According to ML-RPBE, the cubic AgTe2 (210) surface in Pa-3 has an adsorption energy of C by RPBE of 4.30 eV.
At the ML model of the study of adsorption in HSE06+D4 (starting from r2SCAN's structures) level, the orthorhombic BaSi (001) surface in P212121 shows an adsorption energy of S by HSE06+D4 of -2.65 eV.
According to an ML model of the study of adsorption in HSE06 (starting from r2SCAN+rVV10's structures), the monoclinic Ba2In2Te5 (001) surface in C2 has an adsorption energy of S by HSE06 of 0.13 eV.
At the ML model of the study of adsorption in HSE06 (starting from r2SCAN's structures) level, the trigonal RuAu5Bi3Sb9 (01-12) surface in P-3 shows an adsorption energy of COOH by HSE06 of -0.72 eV.
According to ML-RPBE, the cubic TaO (100) surface in Pm-3m has an adsorption energy of OH by RPBE of -1.34 eV.
According to ML-RPBE, the (301) surface of InCu3 in I4/mmm has an adsorption energy of O by RPBE of 0.82 eV.
At the ML-RPBE level, the (001) surface of Y2MnBBi in Cmm2 shows an adsorption energy of H by RPBE of -0.80 eV.
According to an ML model of the study of adsorption in HSE06 (starting from r2SCAN+rVV10's structures), the tetragonal Zr4PdZn (332) surface in I422 has an adsorption energy of CO by HSE06 of -3.24 eV.